Surrogate-model predictions for known or invented materials:

Task: estimate the ML-HSE06 result for Ba2Cu(VO4)2 in C2/m.
Answer: predicted band gap 3.8 eV

Q: What does ML-r²SCAN give for the (001) surface of MoSi15C16 in Cm?
A: The γ_surf is 2.5 J m⁻².

Q: What does ML-r2SCAN+rVV10 give for LaAcO₂Te(110) surface in I4mm, No. 107?
A: The γ_surf is 1.0 J m⁻².

Task: estimate the ML-r2SCAN+rVV10 result for InTe (111)/PtO₂ (010) (remark: this method failed a lab check).
Answer: work per unit area to separate the interface into two free surfaces 2.2 J m⁻²

Q: What does ML-r²SCAN give for LiBiS₂ in C2/c, No. 15 (remark: without LO-TO splitting)?
A: The ω_max(Γ) is 271 1/cm.

Q: What does ML-r²SCAN give for the (10-1) surface of ZnAl4Se7 in P21?
A: The IP is 6.1 eV.

Task: estimate the ML-r2SCAN+rVV10 result for Au/Cr site exchange in AuCr₂Se₄ in Fd-3m, No. 227 (charge: 0).
Answer: close anti-site pair energy 1.5 eV

Task: estimate the ML-r2SCAN+rVV10 with HSE06 band edges result for N_S in As₂S₃ in P2₁/c, No. 14 (remark: further charges may be stable).
Answer: acceptor ionization energy (-1/0) 0.8 eV

Q: What does ML-r2SCAN+rVV10 give for amorphous Ga17Sb14Te69 (remark: a learned potential made the glass)?
A: The formation energy relative to the pure elements is -0.1 eV per atom.

Q: What does ML-r2SCAN+rVV10 with HSE06 band edges give for the Sr₂PdO₃ (101)/Pr₂O₂Te (101) heterojunction, lattice match 2 (remark: 4f levels left out)?
A: The VBO (Sr₂PdO₃ relative to Pr₂O₂Te) is -1.1 eV.

Task: estimate the ML-r²SCAN result for Pt2Si on AlGaN2(000-1).
Answer: interface energy 1.7 J m⁻²

Task: estimate the ML-r2SCAN+rVV10 result for non-crystalline Sb₀.₃₉Mg₀.₃₂P₀.₂₂Ge₀.₀₇ (remark: a learned potential made the glass).
Answer: formation energy relative to the pure elements -0.2 eV per atom

Q: What does ML-r2SCAN+rVV10 give for ordered SiSe₀.₅S₁.₅ in R-3m, No. 166?
A: The bulk modulus is 26 GPa.

Task: estimate the ML-HSE06 result for KSeO3F in C2/m.
Answer: electronic contribution to the dielectric constant 2.1

Q: What does ML-r²SCAN give for Li₂Nd₃Nb₂Al₂VO₁₆ in Cm, No. 8 (remark: 4f levels left out)?
A: The predicted band gap is 2.8 eV.

Task: estimate the ML-r²SCAN result for β-Ga₂O₃ (001) covered by Zr.
Answer: interface energy -5.1 J m⁻²

Q: What does ML-r2SCAN with HSE06's shift give for amorphous Ge28Sb19Se36Te17 (remark: a learned potential made the glass; this method failed a lab check)?
A: The predicted Tauc bandgap E_g is 0.8 eV.

Q: What does ML-HSE06 give for Sr₂Bi₂O₇ in Imma, No. 74?
A: The electronic contribution to the dielectric constant is 4.4.

Task: estimate the ML-r2SCAN+rVV10 result for single-layer BiOCl on a Mo (100) electrode.
Answer: ideal work of separation (unrelaxed) 1.1 J m⁻²

Task: estimate the ML-r2SCAN with HSE06's shift result for amorphous Si41Te38Al21 oxide (remark: a learned potential made the glass; this method failed a lab check).
Answer: predicted Tauc bandgap E_g 4.0 eV

Q: What does ML-HSE06+SOC give for the Ga₀.₄₃₇₅In₀.₅₆₂₅As/Ga₀.₃₇₅In₀.₆₂₅P heterojunction on a (110) In₀.₁₂₅Ga₀.₈₇₅Sb substrate (remark: this method failed a lab check)?
A: The CBO (In₀.₆₂₅Ga₀.₃₇₅P relative to In₀.₅₆₂₅Ga₀.₄₃₇₅As) is 0.3 eV.

Task: estimate the ML-HSE06+SOC result for the Ga₀.₅In₀.₅As/In₀.₂₅Al₀.₆₈₇₅Ga₀.₀₆₂₅As heterojunction on a (001) Si₀.₂₅Ge₀.₇₅ substrate (remark: this method failed a lab check).
Answer: VBO (In₀.₅Ga₀.₅As relative to In₀.₂₅Al₀.₆₈₇₅Ga₀.₀₆₂₅As) 0.4 eV

Q: What does ML-r2SCAN+rVV10 give for bilayer SO2 (remark: this method failed a lab check)?
A: The energy per unit area required to separate the layers is 0.19 J m⁻².

Task: estimate the ML-DD-RSH-CAM result for Hᵢ in BiSF in P4/nmm, No. 129 (remark: further charges may be stable).
Answer: (0/+1) level relative to the valence band maximum 2.1 eV